{"compound": "CdZnTe2 (110) with a Hf5Si3 overlayer", "method": "ML-r2SCAN", "interface energy [J m⁻²]": 0.80}
{"compound": "Na3Cd2RuO6", "space_group": "C2/m", "method": "ML-r2SCAN", "electronic contribution to the dielectric constant from r2SCAN": 4.95}
{"compound": "SrGeN2", "space_group": "Cmce", "system": "nitrogen vacancy", "method": "ML-DD-RSH-CAM", "remark": "further charges may be stable", "transition level ε(0/−1) measured from the VBM [eV]": 2.97}
{"compound": "SrF2 (110) [Fm-3m] with a Sr2SnS4 (010) [Ama2] overlayer, coincidence cell 3", "method": "ML-r2SCAN+rVV10 with HSE06 band edges", "VBO (film − the substrate) [eV]": 4.06}
{"compound": "ordered Ge0.75Si0.25", "space_group": "I-42d", "system": "aluminum substituting for silicon", "method": "ML-r2SCAN with HSE06 band edges", "remark": "further charges may be stable", "transition level ε(0/−1) measured from the VBM [eV]": 0.01}
{"compound": "Sr2Ca2Co3P6Rh21", "space_group": "R-3m", "method": "ML-r2SCAN", "K0 [GPa]": 174}
{"compound": "Mn", "space_group": "Im-3m", "system": "dilute Cu solute", "method": "ML-r2SCAN", "solution energy relative to the elemental solute [eV]": 0.10}
{"compound": "P-4m2 InGaAs2(100) [zincblende (110)] on P41212 SiO2(100)", "method": "ML-r2SCAN+rVV10 with HSE06 band edges", "VBO (film − the substrate) [eV]": 3.52}
{"compound": "Cs2Al2In2HgBr8Cl6", "space_group": "C2/c", "method": "ML-r2SCAN+rVV10", "electron band mass [m_0]": 3.1}
{"compound": "CaV7Te8", "space_group": "P-3m1", "method": "ML-r2SCAN+U", "K0 [GPa]": 59}
{"compound": "Pr0.7Ba0.3O0.82N0.35 gate dielectric on GaN", "method": "ML-r2SCAN with hybrid band edges", "remark": "a learned potential made the glass; this method failed a lab check; 4f levels left out", "CBO (insulator − the semiconductor) [eV]": 0.22}
{"compound": "Y4RhSe3(010)", "space_group": "Cmmm", "method": "an ML model of the study of adsorption in HSE06 (starting from r2SCAN's structures)", "hybrid-DFT (HSE06) adsorption energy for *O [eV]": -1.73}
{"compound": "Ti6Ir7Al16", "space_group": "Fm-3m", "system": "neutral aluminum vacancy, Al-rich", "method": "ML-r2SCAN", "ΔEf [eV]": 2.09}
{"compound": "Pt13Sn5(0001)", "space_group": "P-3m1", "method": "ML-r2SCAN", "surface energy σ [J m⁻²]": 1.08}
{"compound": "ZnGa4Al4", "space_group": "I4/mmm", "system": "neutral gallium vacancy, Ga-rich", "method": "ML-r2SCAN", "ΔEf [eV]": 0.07}
{"compound": "La0.5Bi0.5Al0.75Sc0.25O3/LaScO3 on SrTiO3(001)", "method": "an ML model of a dielectric-dependent hybrid + spin-orbit coupling", "remark": "this method failed a lab check", "VBO (first layer − the second layer) [eV]": 0.26}
{"compound": "HgCd35Te28Se8", "space_group": "P-4m2", "system": "Sb on Te's site, in the growth that favours it most", "method": "ML-r2SCAN+rVV10 with HSE06 band edges", "remark": "further charges may be stable", "formation energy for EF in the middle of the band gap [eV]": 0.91}
{"compound": "amorphous Sc65Al29Hf6 oxide", "method": "ML-r2SCAN+rVV10", "remark": "a learned potential made the glass", "E_form [eV per atom]": -3.63}
{"compound": "amorphous hafnium silicon oxynitride (Si/(Hf+Si) = 0.12, N/(N+O) = 0.35)", "method": "ML-r2SCAN+rVV10", "remark": "a learned potential made the glass", "mass density [g/cm3]": 9.20}
{"compound": "Ba2Y7Te7Pt4", "space_group": "Pn-3m", "method": "ML-r2SCAN", "K0 [GPa]": 63}
{"compound": "Rb2BaBi2O7(001)", "space_group": "I4/mmm", "method": "ML-r2SCAN", "CH3 adsorption energy (r2SCAN) [eV]": 0.50}
{"compound": "CaAsI(001)", "space_group": "P21/m", "method": "ML-r2SCAN", "valence band maximum below the vacuum level [eV]": 4.74}
{"compound": "amorphous Zn0.78W0.22O1.44", "method": "ML-r2SCAN+rVV10", "remark": "a learned potential made the glass", "E_form [eV per atom]": -1.81}
{"compound": "O-terminated diamond (001) with a CaPb3 overlayer", "method": "ML-r2SCAN with HSE06 band edges", "remark": "this method failed a lab check", "φBn [eV]": 3.93}
{"compound": "Sc4Y3S", "space_group": "Cmmm", "method": "ML-r2SCAN", "K0 [GPa]": 53}
{"compound": "Sc3TiMnP5", "space_group": "Pm", "method": "ML-r2SCAN+rVV10", "heat of formation [eV per atom]": -1.36}
{"compound": "amorphous Ti0.33Al0.34Hf0.21Ge0.12O1.83", "method": "ML-r2SCAN+rVV10", "remark": "a learned potential made the glass", "E_form [eV per atom]": -3.18}
{"compound": "amorphous Te72La28 oxide", "method": "ML-r2SCAN", "remark": "a learned potential made the glass", "total dielectric constant (electronic + ionic)": 18.4}
{"compound": "2L-LiInAs2Si6", "method": "ML-r2SCAN+rVV10", "remark": "this method failed a lab check", "interlayer separation energy [J m⁻²]": 0.322}
{"compound": "Cs3Ca7Cd7Bi7Se26", "space_group": "I4", "method": "ML-r2SCAN and r2SCAN+rVV10", "clamped-ion dielectric permittivity ε(∞)": 8.1}
{"compound": "amorphous Ge0.11Si0.29Se0.36S0.24", "method": "ML-HSE06", "remark": "a learned potential made the glass", "estimated bandgap without tail states [eV]": 2.76}
{"compound": "Li2BeO2(110)", "space_group": "Ibam", "method": "ML-r2SCAN", "surface energy σ [J m⁻²]": 0.79}